Surrogate-model predictions

1. cubic LaRu₂(100)/orthorhombic Cu₃Ge(001): ML-estimated r2SCAN+rVV10 ideal work of separation (W_sep) 2.81 J/m2
2. Ir(001) on NaTaO₃(001): ML-estimated r2SCAN+rVV10 (remark: this method failed a lab check: a work of adhesion's change between two substrates) separation work 1.44 J/m2
3. orthorhombic P₂O₅(100)/tetragonal Ga₂AsP(100) [zincblende (110)]: ML-estimated r2SCAN+rVV10 ideal work of separation (W_sep) 0.23 J/m2
4. orthorhombic RuB₂(100)/trigonal SrMg₂Bi₂(101̄1): ML-estimated r2SCAN+rVV10 (remark: this method failed a lab check: work of separation) ideal work of separation (W_sep) 1.34 J/m2